Rough figures, taken from calculations and perturbed at random

[approximate HSE06] Hf0.5Zr0.5O2 in hafnia's polar orthorhombic form, with Hf and Zr in alternate (001) planes, complex of W substituting for Hf and substitutional Si on the Hf site at nearest-neighbour separation (remark: some electrons of Si_Hf–W_Hf(-3) may be the host's own; some electrons of Si_Hf–W_Hf(-6) may be the host's own; Si_Hf–W_Hf(-6) may not be converged; the host may rearrange around Si_Hf–W_Hf(-6)): thermodynamic -3/-6 level above the valence band = 5.17 eV
[approximate HSE06] rock-salt MgO, single Mg vacancy and Li on the Mg sublattice side by side (remark: the host may rearrange around Li_Mg–v_Mg(+1)): transition level above valence band (+1/0) = 0.06 eV